crystal & space group & system & theory & remark & transition level above valence band (0/-1) [eV] \\
\hline
orthorhombic Ba4GeBO8 & #62 & Vac_O defect & ML-HSE06 hybrid DFT & further charges may be stable & 1.92 \\
triclinic Na2SiO2(OH)2·4H2O & #2 & P_Si defect & ML-r2SCAN+rVV10 with HSE06 band edges & further charges may be stable & 5.24 \\
monoclinic Au3SiP7 & #11 & Vac_P defect & ML-r2SCAN with HSE06 band edges & further charges may be stable & 0.12 \\
monoclinic barium orthotitanate & - & Ca_Ba defect & ML-r2SCAN with HSE06 band edges & further charges may be stable & 5.28 \\
monoclinic K2Ba5Nb8O26 & #8 & Vac_Ba defect & ML-HSE06 hybrid DFT & further charges may be stable & 0.68 \\
rhombohedral lutetium(III) telluride & #166 & Zr_Lu defect & ML-r2SCAN+rVV10 with HSE06 band edges & further charges may be stable & 1.45 \\
orthorhombic Ag6Mo3CO14 & #58 & Vac_O defect & ML-DD-RSH-CAM & further charges may be stable & 3.14 \\
hexagonal gallium nitride & #186 & Ni_Ga defect & ML-r2SCAN with HSE06 band edges & further charges may be stable & 2.00 \\